formula; functional; remark; Φ_Bn [eV]
Fm-3m Rh(111) on Pna21 ZnGeN2(010); ML-r2SCAN+rVV10 with HSE06 band edges; this method failed a lab check; 1.38
hexagonal La(0001) on a rhombohedral KErTe2(10-14) substrate; ML-r2SCAN+rVV10 with HSE06 band edges; "this method failed a lab check; 4f levels left out"; 0.19
tetragonal NbRu(111) on an orthorhombic La2TiO5(100) substrate; ML-r2SCAN+rVV10 with HSE06 band edges; this method failed a lab check; 0.89
anti-ThCr2Si2-type La2BiO2(101) on a rhombohedral BaGeF6(11-20) substrate; ML-r2SCAN+rVV10 with HSE06 band edges; this method failed a lab check; 0.89
P4/mmm TiAl(001) on I-42m NiSi3P4(100); ML-r2SCAN+rVV10 with HSE06 band edges; this method failed a lab check; 0.46
tetragonal FePd(001) on an orthorhombic RuAs2(010) substrate; ML-r2SCAN+rVV10 with HSE06 band edges; this method failed a lab check; -0.02
Pm-3m LaPd3(110) on P63cm YInO3(11-20); ML-r2SCAN+rVV10 with HSE06 band edges; this method failed a lab check; 0.22
trigonal NiTe2(0001) on a trigonal CaO2H2(0001) substrate; ML-r2SCAN+rVV10 with HSE06 band edges; this method failed a lab check; 4.69